Machine-learning estimates for real and hypothetical materials:

We ran ML-r2SCAN+rVV10 with HSE06 band edges on I41md NbAs (001) on a Cmce Bi2TeO6 (010) substrate (remark: this method failed a lab check) and found that its Schottky barrier to the valence band is 2.64 eV.
When Fd-3m YPt2 (110) on a P4/nmm AgLaOS (102) substrate is calculated with ML-r2SCAN+rVV10 with HSE06 band edges (remark: this method failed a lab check), the Schottky barrier to the valence band is 1.66 eV.
We ran ML-r2SCAN+rVV10 with HSE06 band edges on R-3m MoB2(10-14) on R-3 MgPSe3(0001) (remark: this method failed a lab check) and found that its Schottky barrier to the valence band is 1.74 eV.
We ran ML-r2SCAN+rVV10 with HSE06 band edges on Fm-3m Ag (111) on a Fm-3m Li2O (111) substrate, fit 2 (remark: this method failed a lab check) and found that its Schottky barrier to the valence band is 1.97 eV.
We ran ML-r2SCAN+rVV10 with HSE06 band edges on I4/mcm Ir3Si (001) on a R-3c LaAlO3 (10-11) substrate, fit 4 (remark: this method failed a lab check) and found that its Schottky barrier to the valence band is 3.21 eV.
We ran ML-r2SCAN+rVV10 with HSE06 band edges on Fm-3m Pt (110) on a P-62m CaAgP (0001) substrate (remark: this method failed a lab check) and found that its Schottky barrier to the valence band is -0.08 eV.
When Fm-3m InTe (111) on a Fd-3m Ge (110) substrate is calculated with ML-r2SCAN+rVV10 with HSE06 band edges (remark: this method failed a lab check), the Schottky barrier to the valence band is -0.05 eV.
We ran ML-r2SCAN+rVV10 with HSE06 band edges on Pnnm Ti2Se (100) on a P4mm PbTiO3 (210) substrate (remark: this method failed a lab check) and found that its Schottky barrier to the valence band is 2.60 eV.
When Cmcm CrB(010) on Cmcm BaPdS2(110) is calculated with ML-r2SCAN+rVV10 with HSE06 band edges (remark: this method failed a lab check), the Schottky barrier to the valence band is 1.11 eV.
When P21/c MoO2(10-1) on Pna21 ZnGeN2(010) is calculated with ML-r2SCAN+rVV10 with HSE06 band edges (remark: this method failed a lab check), the Schottky barrier to the valence band is 2.01 eV.
When Fm-3m Pt(111) on Pnnm PtO2(110) is calculated with ML-r2SCAN+rVV10 with HSE06 band edges (remark: this method failed a lab check), the Schottky barrier to the valence band is 1.12 eV.
We ran ML-r2SCAN+rVV10 with HSE06 band edges on P63/mmc MnSb (10-10) on an I4/mcm CsN3 (100) substrate (remark: this method failed a lab check) and found that its Schottky barrier to the valence band is 3.12 eV.
We ran ML-r2SCAN+rVV10 with HSE06 band edges on P63/mmc Pt2B (0001) on a Fm-3m NaF (100) substrate, fit 2 (remark: this method failed a lab check) and found that its Schottky barrier to the valence band is 4.59 eV.
When P63/mmc Ti2AlN(0001) on Fm-3m NaBr(100) is calculated with ML-r2SCAN+rVV10 with HSE06 band edges (remark: this method failed a lab check), the Schottky barrier to the valence band is 4.86 eV.
When Fm-3m Ag (100) on a Pna21 BeSiN2 (100) substrate is calculated with ML-r2SCAN+rVV10 with HSE06 band edges (remark: this method failed a lab check), the Schottky barrier to the valence band is 2.77 eV.
We ran ML-r2SCAN+rVV10 with HSE06 band edges on Fm-3m Al(111) on Pnma SnSe(100) (remark: this method failed a lab check) and found that its Schottky barrier to the valence band is 0.61 eV.